Properties predicted by machine learning (not simulated directly)

crystal & symmetry & case & method & remark & trap level E$_{t}$ − E$_{v}$ (0/+) [eV] \\
\hline
HgZn3Se3S & R3m & V on Zn's site & ML-hybrid DFT (HSE06) & further charges may be stable & 1.2 \\
monoclinic Cu$_{2}$CdSnSe$_{2}$S$_{2}$ & C2, #5 & Zn on the Cd site & ML-r²SCAN with HSE06 band edges & further charges may be stable & 0.0 \\
foordite (SnNb$_{2}$O$_{6}$) & - & Sb on the Sn site & ML-DD-RSH-CAM & further charges may be stable & 2.3 \\
Ac3BiS3 & P213 & S vacancy & ML-DD-RSH-CAM & further charges may be stable & 1.2 \\
rhombohedral CuRhO$_{2}$ & R$\bar{3}$m, #166 & H in an interstitial position & ML-hybrid DFT (HSE06) & further charges may be stable & 0.6 \\
rhombohedral Li$_{4}$SrP$_{2}$ & R$\bar{3}$m, #166 & Sr on the P site & ML-r²SCAN+rVV10 with HSE06 band edges & further charges may be stable & 1.3 \\
monoclinic ScNbO$_{4}$ & P2/c, #13 & H in an interstitial position & ML-hybrid DFT (HSE06) & further charges may be stable & 4.3 \\
tetragonal MgGa$_{2}$SiN$_{4}$ & I$\bar{4}$2m, #121 & Li on the Mg site & ML-hybrid DFT (HSE06) & further charges may be stable & 0.2 \\
orthorhombic Li$_{2}$CrO$_{4}$ & P2$_{1}$2$_{1}$2$_{1}$, #19 & Ni on the Li site & ML-r²SCAN with HSE06 band edges & further charges may be stable & 3.0 \\
triclinic Al$_{4}$SiHg$_{2}$GeTe$_{3}$As$_{10}$ & P$\bar{1}$, #2 & vanadium on the Ge site & ML-r²SCAN with HSE06 band edges & further charges may be stable & 0.0 \\
orthorhombic Sr$_{2}$CaP$_{2}$ & Ibam, #72 & Cr on the Ca site & ML-hybrid DFT (HSE06) & further charges may be stable & 0.4 \\
tetragonal Mg$_{2}$NF & I4$_{1}$/amd, #141 & Gd on the Mg site & ML-hybrid DFT (HSE06) & further charges may be stable; 4f levels left out & 3.5 \\
orthorhombic La$_{3}$ScSe$_{6}$ & Cmc2$_{1}$, #36 & Se on the Sc site & ML-r²SCAN+rVV10 with HSE06 band edges & further charges may be stable & 0.8 \\
monoclinic Nb$_{2}$O$_{5}$ & C2/m, #12 & H in an interstitial position & ML-hybrid DFT (HSE06) & further charges may be stable & 3.5 \\
orthorhombic Cs$_{2}$TiTeS$_{2}$ & Cmcm, #63 & Ba on the Cs site & ML-hybrid DFT (HSE06) & further charges may be stable & 1.5 \\
CaCu2O4 & I41/a & S on O's site & ML-hybrid DFT (HSE06) & further charges may be stable & 1.0 \\
trigonal AcScUO$_{6}$ & P$\bar{3}$1c, #163 & Ac vacancy & ML-r²SCAN with HSE06 band edges & further charges may be stable & 1.1 \\
In3AlAs4 & P-43m & interstitial H & ML-r²SCAN+rVV10 with HSE06 band edges & further charges may be stable & 0.9 \\
monoclinic Y$_{4}$Al$_{2}$O$_{9}$ & P2$_{1}$/c, #14 & Zr on the Y site & ML-DD-RSH-CAM & further charges may be stable & 6.5 \\
tetragonal CdGeAs$_{2}$ & I$\bar{4}$2d, #122 & In on the Cd site & ML-r²SCAN+rVV10 with HSE06 band edges & further charges may be stable & 0.5 \\
Ti3O3N2 & Cmcm & interstitial H & ML-DD-RSH-CAM & further charges may be stable & 2.9 \\
cubic PtP$_{2}$ & Pa$\bar{3}$, #205 & Pt vacancy & ML-r²SCAN with HSE06 band edges & further charges may be stable & 0.2 \\
orthorhombic Ca$_{2}$TiO$_{4}$ & Pnma, #62 & Ti on the Ca site & ML-r²SCAN with HSE06 band edges & further charges may be stable & 4.6 \\
tetragonal CdZnS$_{2}$ & P$\bar{4}$m2, #115 & S on the Zn site & ML-r²SCAN with HSE06 band edges & further charges may be stable & 0.7 \\
triclinic MgMoO$_{4}$·H$_{2}$O & P$\bar{1}$, #2 & Ce on the Mg site & ML-hybrid DFT (HSE06) & further charges may be stable & 4.9 \\
monoclinic AgAuF$_{4}$ & C2/c, #15 & Te on the F site & ML-r²SCAN with HSE06 band edges & further charges may be stable & 1.1 \\
monoclinic Ag$_{2}$Ga$_{2}$Se$_{3}$S & C2, #5 & Ga vacancy & ML-r²SCAN with HSE06 band edges & further charges may be stable & 0.4 \\
monoclinic Ag$_{2}$In$_{2}$TeSe$_{3}$ & C2, #5 & Sr on the Ag site & ML-r²SCAN+rVV10 with HSE06 band edges & further charges may be stable & 0.9 \\
CaSi(BO3)2 & R-3 & La on Ca's site & ML-r²SCAN with HSE06 band edges & further charges may be stable & 6.7 \\
GaSb & F-43m & interstitial Ga & ML-r²SCAN+rVV10 with HSE06 band edges & further charges may be stable & 0.9 \\
hexagonal AlN & P6$_{3}$mc, #186 & Si on the Al site & ML-r²SCAN with HSE06 band edges & further charges may be stable & 5.4 \\
tetragonal Y$_{2}$Hf$_{2}$O$_{5}$Se$_{2}$ & I4/mmm, #139 & O vacancy & ML-DD-RSH-CAM & further charges may be stable & 1.7 \\